Estimates, from a fitted model

ML-estimated modulus of compression [GPa]
La2Mo2S9: 49.1
Li2MgSi2O6: 92
Mn2W: 231
Co9In3O2: 160
Fe1.59Mg0.41SiO4: 145
Ir0.19Re0.81: 370
Fe2.384Ti0.596O4: 160
Cd5EuSi3P8: 74
Li3InF6: 52
Gd5Zn3As3O6: 91
CoGe(OH)6: 70
YbMg0.6Sc0.4Ga4: 69
Sc0.4Zr0.1F3.6: 11.9
CuBaCl4: 26.8
Mg2.98Y0.02Sb1.5Bi0.5: 41.5
Sm4GeO8: 153
Cu0.96Ag0.04Se: 56
NiK2Ge4O10: 67
Ni0.51Cu0.49Fe2O4: 172
Fe4EuCsP4: 58
PbCu (Fm-3m): 65
FeVP: 203
PCl: 9.0
CrTi: 139
Ag3Na2NdTe4: 35.3
Nd2Rb2SSe5: 30.8
BaN2Ti: 104
Cd2Si: 63
Mg0.85Fe0.15O: 163
Ti5Sr4Ge4O22: 110
LuCa2ClO6: 80
SrZr: 28.2